Learned estimates of DFT results for materials that may not exist (not simulated directly):

| crystal | space group | system | theory | remark | result |
|---|---|---|---|---|---|
| Na4Ta3AsO12 | Amm2 | - | ML-r2SCAN | - | estimated E_gap 2.56 eV |
| SrNa2O4 | Pbcm | - | ML-r2SCAN | - | effective mass of holes 4.8 m0 |
| AlRe/Al₂O₃ stack, with 4.5 O/nm² at the interface | - | - | ML-r2SCAN | a learned potential made the glass | ideal work of separation with unrelaxed surfaces 2.64 J/m² |
| Cs3Rb2Mg2BiAs2 | R-3 | - | ML-HSE06+D3 | - | ΔHf -0.56 eV atom⁻¹ |
| β-Al₀.₇₅In₀.₂₅GaO₃/β-Al₀.₅In₀.₂₅Ga₁.₂₅O₃ heterostructure, coherently strained to (010)-oriented β-Al₀.₅Ga₁.₅O₃ | - | - | an ML model of a dielectric-dependent hybrid + SOC | this method failed a lab check | conduction band discontinuity ΔEc (positive if higher in the second layer) -0.30 eV |
| C₂₆H₂₆Cd₂N₄O₁₀ | P-1 | - | ML-r2SCAN+rVV10 | - | bulk modulus 19.4 GPa |
| Y7TiIn2Pd10 | Pm-3m | - | ML-r2SCAN, quasi-harmonic to first order | - | αV/3 at 300 K (r2SCAN) 13.7 ppm/°C |
| HfTa13C7 | P3 | (2-1-11) surface | ML-r2SCAN | - | surface energy 2.97 J/m² |